Properties predicted by machine learning for real and hypothetical materials (not calculations).

N4H6Se4 (space group P21/c) by ML-r²SCAN+rVV10 => electron band mass 0.71 m_e
SrGaFe8OsO17 (space group P1) by ML-r²SCAN+U => electron band mass 5.9 m_e
Na4Al3Ge3O12Cl sodalite by ML-r2SCAN => electron band mass 0.48 m_e
C2H8N2O7Cu2Zn2 (space group P21) by ML-r²SCAN+U+rVV10 => electron band mass 8.8 m_e
K4FeSbO6 (space group C2) by ML-r²SCAN+U => electron band mass 2.37 m_e
C8H4ClN2OTl (space group P21/c) by ML-r²SCAN+rVV10 => electron band mass 4.3 m_e
KNaBi2Ti2O8 (space group P21) by ML-r²SCAN+rVV10 => electron band mass 1.17 m_e
HfYSbS5 (space group Pm) by ML-r²SCAN+rVV10 => electron band mass 0.69 m_e
K2Rb3Br5 (space group C2/m) by ML-r²SCAN+rVV10 => electron band mass 0.39 m_e
LaIn3S6 (space group P21/m) by ML-r2SCAN => electron band mass 0.31 m_e
CsFeThO5 (space group C2/c) by ML-r²SCAN+U => electron band mass 2.60 m_e
FeAl3O4(OH)4 (space group P1) by ML-HSE06 with spin-orbit coupling where it matters => electron band mass 24.0 m_e